## hexagonal Y3Nb2Si6Ge3 (space group P63mc)
ML-r2SCAN meta-GGA results
resistivity ρ at 300 K: 50 uOhm cm

## rhombohedral Y3Sc2 (space group R-3)
ML-DFT (PBEsol) results
resistivity ρ at 300 K: 153 uOhm cm

## tetragonal NbIr5Al4 (space group P4/mmm)
ML-DFT (PBEsol) results
resistivity ρ at 300 K: 7.5 uOhm cm

## PbMnOsO6 (space group P-31c)
ML-DFT (PBEsol) results
resistivity ρ at 300 K: 76 uOhm cm

## orthorhombic CaNiAs2 (space group Pnma)
ML-r2SCAN meta-GGA results
resistivity ρ at 300 K: 57 uOhm cm

## hexagonal Ni4Mo3Ir8Pd (space group P-6m2)
ML-DFT (PBEsol) results
resistivity ρ at 300 K: 26.8 uOhm cm

## monoclinic Zr5O2P5 (space group C2/m)
ML-r2SCAN meta-GGA results
resistivity ρ at 300 K: 69 uOhm cm

## Hf5ZnSb3 (space group P63/mcm)
ML-r2SCAN meta-GGA results
resistivity ρ at 300 K: 50 uOhm cm

## cubic NiCo2S4 (space group Fd-3m)
ML-r2SCAN meta-GGA results
resistivity ρ at 300 K: 47 uOhm cm

## cubic SnSb (space group P213)
ML-r2SCAN meta-GGA results
resistivity ρ at 300 K: 20.8 uOhm cm

## orthorhombic AgIr2Ge2 (space group Pmmn)
ML-DFT (PBEsol) results
resistivity ρ at 300 K: 25.1 uOhm cm

## tetragonal Pt5AlP (space group P4/mmm)
ML-PBEsol + spin-orbit coupling results
resistivity ρ at 300 K: 22.7 uOhm cm

## monoclinic Hf3In2As5 (space group P21)
ML-DFT (PBEsol) results
resistivity ρ at 300 K: 49 uOhm cm

## cubic FeCoSi2 (space group Fm-3m)
ML-r2SCAN meta-GGA results
resistivity ρ at 300 K: 11.0 uOhm cm

## orthorhombic YAu4 (space group Pnnm)
ML-r2SCAN meta-GGA results
resistivity ρ at 300 K: 16.2 uOhm cm

## orthorhombic SrHfZn13Ir2 (space group Amm2)
ML-r2SCAN meta-GGA results
resistivity ρ at 300 K: 42.5 uOhm cm

## Pd3BBi (space group Pm-3m)
ML-PBEsol + spin-orbit coupling results
resistivity ρ at 300 K: 37.1 uOhm cm

## orthorhombic BaCaAu (space group Pbca)
ML-r2SCAN meta-GGA results
resistivity ρ at 300 K: 79 uOhm cm

## orthorhombic Ac6Mn3Co3N7 (space group Pmma)
ML-PBEsol + spin-orbit coupling results
resistivity ρ at 300 K: 96 uOhm cm

## rhombohedral Ta4C3 (space group R3m)
ML-r2SCAN meta-GGA results
resistivity ρ at 300 K: 62 uOhm cm

## rhombohedral La2YAu9C9 (space group R-3m)
ML-r2SCAN meta-GGA results
resistivity ρ at 300 K: 28.0 uOhm cm

## tetragonal Ti5Al14S4N17 (space group I4/mmm)
ML-r2SCAN meta-GGA results
resistivity ρ at 300 K: 43.0 uOhm cm

## cubic Zr3AuC (space group Pm-3m)
ML-r2SCAN meta-GGA results
resistivity ρ at 300 K: 33.6 uOhm cm

## rhombohedral MgGeCTe (space group R3m)
ML-r2SCAN meta-GGA results
resistivity ρ at 300 K: 41.0 uOhm cm